Estimated by a model fitted to DFT

We ran estimated HSE06 on tin on the lanthanum site beside selenium replacing an oxygen atom in hexagonal La2O3 [P-3m1] (remark: shallow levels aren't counted) and found that its transition level above valence band (+3/+1) is 1.51 eV. We ran ML-estimated HSE06 on the Nb_Al-V_O complex in α-Al2O3 (remark: shallow levels aren't counted) and found that its -3/-4 level relative to the VBM is 8.08 eV. We ran ML-estimated HSE on a substitutional Sn impurity at the Si site paired with vanadium at an interstitial site in 3C-carborundum [F-43m] (remark: shallow levels aren't counted) and found that its E(+/0) - E_VBM is 1.96 eV. We ran surrogate HSE06 on the Ba_Hf-Be_i pair in monoclinic HfO2 (remark: shallow levels aren't counted) and found that its transition level above valence band (0/-2) is 4.79 eV. When the nearest-neighbour pair of the Na-on-Zn substitution and one P atom in place of a host O atom in wurtzite ZnO is calculated with surrogate HSE06 (remark: shallow levels aren't counted), the +5/+4 thermodynamic level (from VBM) is 0.23 eV. When a complex of Ga at an In site and P in place of one In atom in zinc-blende InP [F-43m] is calculated with surrogate HSE06 (remark: shallow levels aren't counted), the transition level above valence band (+2/+1) is 0.95 eV. When C on N's site next to W on Ga's site in wurtzite GaN is calculated with ML-predicted HSE06 (remark: shallow levels aren't counted), the transition level above valence band (+1/0) is 2.55 eV. We ran ML-HSE06 on substitutional Hf on the Mo site as a nearest neighbour of P occupying one S site in molybdenite (MoS2) [P63/mmc] (remark: shallow levels aren't counted) and found that its thermodynamic -1/-2 level above the valence band is 0.76 eV.